Surrogate-model predictions

Compound; Functional; Remark; Result
TiSi2(021) [Cmcm]/CaWO4(112) [I41/a]; ML-estimated r2SCAN+rVV10; this method failed a lab check: work of separation; work of interfacial separation 0.68 J m-2
Ta2Se3(10-1) [P21/m]/Ag2BaSnS4(001) [I222]; ML-estimated r2SCAN+rVV10; this method failed a lab check: work of separation; work of interfacial separation 0.37 J m-2
Y2O3(110) [Ia-3]/ZrO2(110) [Pca21]; ML-estimated r2SCAN+rVV10; -; work of interfacial separation 3.18 J m-2
Ir3Ge7(100) [Im-3m]/SrZnF4(001) [I41/a]; ML-estimated r2SCAN+rVV10; this method failed a lab check: work of separation; work of interfacial separation 0.51 J m-2
Ni3Ge(111) [Pm-3m]/IrGe(001) [Pnma]; ML-estimated r2SCAN+rVV10; -; work of interfacial separation 3.01 J m-2
RbNdSe2(0001) [R-3m]/Fe2O3(0001) [R-3c]; ML-estimated r2SCAN+rVV10; -; work of interfacial separation 0.75 J m-2
CuZn(110)/anti-CdI2-structured Nb2C(01−12); ML-estimated r2SCAN+rVV10; this method has passed no lab check, and failed one on pairs that react; work of separation (WoS) 3.08 J m-2
YbHg(110) [Pm-3m]/CaZnF4(001) [I41/a]; ML-estimated r2SCAN+rVV10; this method failed a lab check: work of separation; work of interfacial separation 1.41 J m-2
RuO2(100) [P42/mnm]/V(100) [Im-3m]; ML-estimated r2SCAN+rVV10; -; work of interfacial separation 6.08 J m-2
Fm-3m Co2FeSi(100) on Fm-3m La(100); ML-estimated r2SCAN+rVV10; -; work of interfacial separation 3.72 J m-2
R-3 Pd20Te7(01-12) on P4/mmm CoPt(001); ML-estimated r2SCAN+rVV10; -; work of interfacial separation 3.2 J m-2
Pm-3n Mo3Ga(100) on I4/mmm Ca4Bi2O(001); ML-estimated r2SCAN+rVV10; this method failed a lab check: work of separation; work of interfacial separation 2.08 J m-2
Ru5Si3(010) [Pbam]/VIr3(100) [Pm-3m]; ML-estimated r2SCAN+rVV10; -; work of interfacial separation 5.6 J m-2
CrB(010) [Cmcm]/Ti4O5(001) [I4/m]; ML-estimated r2SCAN+rVV10; -; work of interfacial separation 2.98 J m-2
TaN(100) [Fm-3m]/SrMg2N2(10-11) [P-3m1]; ML-estimated r2SCAN+rVV10; this method failed a lab check: work of separation; work of interfacial separation 1.43 J m-2
Y2BiO2(101) [I4/mmm]/YMg(110) [Pm-3m]; ML-estimated r2SCAN+rVV10; -; work of interfacial separation 1.63 J m-2